* ReB2 [No. 191], (30-31) surface: ML-r2SCAN meta-GGA hydrogen adsorption energy calculated with the r²SCAN functional -0.8 eV